Output of a DFT surrogate for possibly hypothetical materials:

- As4Ca9IrO24Sr2 (Pm, no. 6): ML-PBEsol+U highest polar longitudinal frequency 814 cm-1
- Cu2S3Si (Imm2, no. 44): ML-r2SCAN highest polar longitudinal frequency 567 cm-1
- Na2O11Rb2Ta2Zr2 (P-1, no. 2): ML-r2SCAN highest polar longitudinal frequency 868 cm-1
- BaF8FeSc (Fddd, no. 70): ML-r²SCAN+U and HSE06 highest polar longitudinal frequency 621 cm-1
- DyHO2 (P2_1/m, no. 11): ML-r2SCAN highest polar longitudinal frequency 3713 cm-1
- Ag2IrP2S6 (C2/c, no. 15): ML-r²SCAN and r²SCAN+rVV10 highest polar longitudinal frequency 584 cm-1
- Gd15LaO24 (C2, no. 5): ML-r2SCAN highest polar longitudinal frequency 577 cm-1
- Al2F4Se (P2/m, no. 10): ML-r²SCAN+rVV10 and r²SCAN highest polar longitudinal frequency 776 cm-1
- Ba8O3Se6Sr4Te3 (Ama2, no. 40): ML-r²SCAN+rVV10 and r²SCAN highest polar longitudinal frequency 382 cm-1
- LaTeBr (Pmmn): ML-r²SCAN and r²SCAN+rVV10 highest polar longitudinal frequency 193 cm-1
- GeK2O12Pb4Te (C222_1, no. 20): ML-r2SCAN highest polar longitudinal frequency 809 cm-1
- O12PtRe2SrTeW (P3, no. 143): ML-r²SCAN+U and HSE06 highest polar longitudinal frequency 955 cm-1
- FrBiS2 (R-3m): ML-r²SCAN+rVV10 and r²SCAN highest polar longitudinal frequency 265 cm-1
- Cu9O12SrZn2 (P2_1/c, no. 14): ML-r²SCAN+U and HSE06 highest polar longitudinal frequency 656 cm-1
- Ag2MnP2S6 (C2/c): ML-r²SCAN+rVV10 and r²SCAN highest polar longitudinal frequency 592 cm-1
- Ba11Gd2Cu2Te3Se12 (P-3m1): ML-r²SCAN+rVV10 and r²SCAN highest polar longitudinal frequency 191 cm-1